Estimates, from a fitted model

For each compound: ML-estimated band gap [eV]; ML-estimated enthalpy of formation [eV/atom]; ML-estimated thermal conductivity [W/(m K)]
tellurium(IV) bromide is 2.4, -0.39, 0.54
Rb2BaS2 is 3.6, -1.69, 1.4
Tb2Mg2HgTe6 is 1.2, -1.13, 0.70
DyTiO3I is 2.2, -3.13, 2.2
Rb3Er2Ag6Cl15 is 3.7, -1.64, 0.33
GeS0.02Se1.98 is 2.4, -0.34, 2.3
K4Ba3Sb4 is 0.9, -0.86, 1.0
SnAgScSe3 is 0.9, -0.94, 0.71
Tl0.75Cs0.25Cl is 3.8, -1.33, 0.36
Na2Al2Sn0.75Ge0.25S6 is 3.0, -1.17, 1.3
MnAg6Ge3Te10 is 0.46, -0.16, 0.47
Na2Hf4TiO11 is 3.8, -3.41, 2.2
LiLuTe2 is 1.9, -1.41, 1.6
Mg0.86Fe0.14O is 3.7, -2.84, 7.5
Rb1.9K0.1PbCl6 is 2.9, -1.55, 0.68
Eu3Ge1.97Si0.03Ag2Se8 is 2.0, -1.12, 0.70
Gd1.3Sm0.7O3 (Ia-3) is 5.1, -3.79, 4.6
BaZn0.98Ca0.02SO is 3.8, -2.10, 1.9
TlZn2GdO4 (Pmn21) is 2.9, -2.13, 1.9
Na2TiSeO6 is 3.3, -2.02, 2.3
Na0.01K0.99PPbS4 is 2.6, -0.74, 0.80
TbAu2S2I5 is 1.7, -0.55, 0.53
Si3.98Ge0.02P4Ru (P1) is 1.9, -0.45, 10
Tm2SnO3F2 is 3.6, -3.44, 2.3